Estimated by a model fitted to DFT

estimated r²SCAN+rVV10 run on LaPb₃(111) deposited on Mo₃Ge(111) finished: interfacial work of separation = 2.55 J/m2
estimated r²SCAN+rVV10 run on Fm-3m K2Pt(111) on F-43m ScAuSn(110) finished: interfacial work of separation = 1.32 J/m2
estimated r²SCAN+rVV10 run on CuZn(110)–lanthanum phosphate (001) interface (remark: this method failed a lab check: a work of adhesion's change between two substrates) finished: interfacial work of separation = 0.63 J/m2
estimated r²SCAN+rVV10 run on Fm-3m KF(100) on R-3m Bi2GeTe4(0001) finished: interfacial work of separation = 0.21 J/m2
estimated r²SCAN+rVV10 run on Mo₃Ge(100) deposited on dicobalt silicide (001) finished: interfacial work of separation = 4.3 J/m2
estimated r²SCAN+rVV10 run on cubic strontium zirconate (100) deposited on copper gallium oxide (112̄0) finished: interfacial work of separation = 1.54 J/m2
estimated r²SCAN+rVV10 run on nickel(110) deposited on monoclinic bismuth vanadate (111̄) (remark: this method failed a lab check: work of separation) finished: interfacial work of separation = 1.39 J/m2
estimated r²SCAN+rVV10 run on hafnium dodecaboride (111) deposited on TmTl(111) finished: interfacial work of separation = 3.5 J/m2
estimated r²SCAN+rVV10 run on platinum(111) deposited on Hf₅Ge₃(101̄0) finished: interfacial work of separation = 5.49 J/m2
estimated r²SCAN+rVV10 run on hexagonal cadmium selenide (101̄0) deposited on sodium selenide (111) finished: interfacial work of separation = 0.4 J/m2
estimated r²SCAN+rVV10 run on magnesium ditelluride (100) deposited on strontium metasilicate (111̄) finished: interfacial work of separation = 0.5 J/m2
estimated r²SCAN+rVV10 run on antimony(0001) deposited on zirconium dihydride (112) finished: interfacial work of separation = 1.18 J/m2
estimated r²SCAN+rVV10 run on Pm-3m AuZn(100) on Pnma PbBr2(001) (remark: this method failed a lab check: work of separation) finished: interfacial work of separation = 0.58 J/m2
estimated r²SCAN+rVV10 run on platinum(111) deposited on dimolybdenum carbide (010) finished: interfacial work of separation = 4.75 J/m2
estimated r²SCAN+rVV10 run on Gd₃NbO₇(010) deposited on Sr₄As₂O(001) finished: interfacial work of separation = 0.97 J/m2
estimated r²SCAN+rVV10 run on P63/mcm Zr5Si3(10-10) on P42/mnm SnO2(100) (remark: this method failed a lab check: work of separation) finished: interfacial work of separation = 5.15 J/m2
estimated r²SCAN+rVV10 run on titanium disilicide (021) [Cmcm] deposited on V₃Sb(110) finished: interfacial work of separation = 4.95 J/m2
estimated r²SCAN+rVV10 run on Nb₃Pt(111) deposited on yttrium dihydride (111) finished: interfacial work of separation = 2.72 J/m2
estimated r²SCAN+rVV10 run on dihafnium silicide (101) deposited on MgAu(100) finished: interfacial work of separation = 3.05 J/m2
estimated r²SCAN+rVV10 run on dititanium oxide (101̄0) deposited on ditantalum silicide (112) finished: interfacial work of separation = 5.28 J/m2
estimated r²SCAN+rVV10 run on gold(100) deposited on niobium phosphide (001) finished: interfacial work of separation = 3.59 J/m2
estimated r²SCAN+rVV10 run on titanium disilicide (111) [Fddd] deposited on dicalcium silicide (001) (remark: this method failed a lab check: work of separation) finished: interfacial work of separation = 1.65 J/m2
estimated r²SCAN+rVV10 run on IrGe(101) deposited on Ru₄Si₃(001) finished: interfacial work of separation = 3.36 J/m2
estimated r²SCAN+rVV10 run on Pm-3m NdCd(110) on P6422 TaSi2(10-10) finished: interfacial work of separation = 2.78 J/m2